# Properties predicted by machine learning for real and hypothetical materials

* ordered Zn₀.₅Mg₀.₅SiN₂ [Pc]: ML-DFT-HSE06 estimated VBM–CBM gap 5.15 eV
* ordered Rb₀.₅Li₀.₅F [C2/c]: ML-DFT-HSE06 estimated VBM–CBM gap 8.52 eV
* AlIn₂MnSe₆ [C2/c]: ML-DFT-HSE06 estimated VBM–CBM gap 0.09 eV
* Ag₇GeCr₈Hf₈S₃₂ [Fmm2]: ML-DFT-HSE06 estimated VBM–CBM gap 0.00 eV
* ordered SnGeSe₃ [R3̄]: ML-DFT-HSE06 estimated VBM–CBM gap 0.45 eV
* YCr₃S₄ [Cmmm]: ML-DFT-HSE06 estimated VBM–CBM gap 0.00 eV
* ordered CsNa₀.₅Li₀.₅O [Ibam]: ML-DFT-HSE06 estimated VBM–CBM gap 3.73 eV
* YMgLi₃SiN₄ [C2/m]: ML-DD-r2SCANH with spin-orbit coupling estimated VBM–CBM gap 4.16 eV
* Na₄Al₃P₃O₁₃CN [Ccc2]: ML-DFT-HSE06 estimated VBM–CBM gap 4.54 eV
* BaAg2GeS4 [I222]: ML-DFT-HSE06 estimated VBM–CBM gap 1.54 eV
* Sc2SiP [Cmcm]: ML-DFT-HSE06 estimated VBM–CBM gap 0.00 eV
* Bi₃Hg₂Sn₂ [Amm2]: ML-DFT-HSE06 estimated VBM–CBM gap 0.00 eV
* Pb₂GeO₉P₂ [P2₁/c]: ML-DFT-HSE06 estimated VBM–CBM gap 5.05 eV
* Ga₆Hg₅O₁₄ [Cmc2₁]: ML-DD-r2SCANH with spin-orbit coupling estimated VBM–CBM gap 2.49 eV
* BiYCaSrO₆ [P2₁]: ML-DFT-HSE06 estimated VBM–CBM gap 3.98 eV
* Sm2SnS5 [Pbam]: ML-DFT-HSE06 (remark: 4f levels left out) estimated VBM–CBM gap 0.58 eV
* HfTe₄Cl₆ [P1̄]: ML-DFT-HSE06 estimated VBM–CBM gap 1.58 eV
* ordered BaSrAs₀.₈₇₅P₀.₁₂₅ [I4̄]: ML-DFT-HSE06 estimated VBM–CBM gap 0.00 eV
* Ga₇Y₂La₅O₂₁ [R3]: ML-DFT-HSE06 estimated VBM–CBM gap 5.64 eV
* In₃AsS₆ [P4₁2₁2]: ML-DFT-HSE06 estimated VBM–CBM gap 1.74 eV
* TiGa₂ZnO₆ [Cm]: ML-DFT-HSE06 estimated VBM–CBM gap 4.14 eV
* MgBr2F8 [P4/mcc]: ML-DFT-HSE06 estimated VBM–CBM gap 4.84 eV
* Ni₃Ba₂F₁₀ [C2/m]: ML-DFT-HSE06 estimated VBM–CBM gap 6.17 eV
* ordered Rb₀.₁₂₅Li₁.₈₇₅O [P2₁/m]: ML-evGW0 estimated VBM–CBM gap 7.66 eV
* IrCoBaSi₂ [I4̄m2]: ML-DFT-HSE06 estimated VBM–CBM gap 0.00 eV
* AuY₂S [Cmcm]: ML-DFT-HSE06 estimated VBM–CBM gap 0.00 eV
* SnC₆P₂H₁₈Cl₄ [Cc]: ML-DD-r2SCANH with spin-orbit coupling estimated VBM–CBM gap 5.76 eV
* Y2RuGeSi [C2/m]: ML-DFT-HSE06 estimated VBM–CBM gap 0.00 eV
* WCr₂PuO₈ [Cmmm]: ML-DFT-HSE06 estimated VBM–CBM gap 1.96 eV
* InSbYTe₃SI [R3m]: ML-DFT-HSE06 estimated VBM–CBM gap 1.09 eV
* PdP₄F₁₂ [I4̄3m]: ML-DFT-HSE06 estimated VBM–CBM gap 5.83 eV
* C12As4N12IBr31 [P1]: ML-HSE06+D3 estimated VBM–CBM gap 2.98 eV